Surrogate-model predictions

At the ML-predicted r2SCAN+rVV10 level, the TiAl(101)/W-ended W2B(001) (CuAl2 type) interface (remark: this method has passed no lab check, and failed one on pairs that react) shows a work of interfacial separation per unit area of 5.01 J m⁻².
According to ML-predicted r2SCAN+rVV10, Ag(111) covered by SrMg(100) has an interface separation energy of 1.71 J m⁻².
According to ML-predicted r2SCAN+rVV10, Rb2SnCl6(110) covered by Ag2GeS3(100) has an interface separation energy of 0.2 J m⁻².
At the ML-predicted r2SCAN+rVV10 level, the Au(111)/ZnTiO3(0001) (ilmenite type) interface (remark: this method failed a lab check: a work of adhesion's change between two substrates) shows a work of interfacial separation per unit area of 0.91 J m⁻².
According to ML-predicted r2SCAN+rVV10, Pt2B(0001) covered by Rh2P(111) has an interface separation energy of 3.07 J m⁻².
At the ML-predicted r2SCAN+rVV10 level, LaZn(110) covered by Zr2Se(100) shows an interface separation energy of 1.65 J m⁻².
At the ML-predicted r2SCAN+rVV10 level, CaPtO3(001) covered by RbLuO2(0001) shows an interface separation energy of 1 J m⁻².
According to ML-predicted r2SCAN+rVV10, Ca4Bi2O(001) covered by ScPt3(111) (remark: this method failed a lab check: work of separation) has an interface separation energy of 1.68 J m⁻².
At the ML-predicted r2SCAN+rVV10 level, CaAl4O7(100) covered by Hf2Ge(112) (remark: this method failed a lab check: work of separation) shows an interface separation energy of 1.63 J m⁻².
At the ML-predicted r2SCAN+rVV10 level, Na(110) covered by ZrW2(100) shows an interface separation energy of 1.51 J m⁻².
At the ML-predicted r2SCAN+rVV10 level, SeO2(100) covered by TaN(11-20) [P-6m2] (remark: this method failed a lab check: work of separation) shows an interface separation energy of 3.67 J m⁻².
At the ML-predicted r2SCAN+rVV10 level, ScNbO4(110) covered by IrF3(10-14) shows an interface separation energy of 2.39 J m⁻².
According to ML-predicted r2SCAN+rVV10, Ta2Ni(211) covered by NiGe(101) has an interface separation energy of 4.16 J m⁻².
At the ML-predicted r2SCAN+rVV10 level, hexagonal MoTe2(0001) covered by HfSiO4(110) shows an interface separation energy of 0.32 J m⁻².
According to ML-predicted r2SCAN+rVV10, NbAu2(10-10) covered by Ta2C(01-11) has an interface separation energy of 4.77 J m⁻².
At the ML-predicted r2SCAN+rVV10 level, SmSI(0001) covered by hexagonal BN(0001) shows an interface separation energy of 0.22 J m⁻².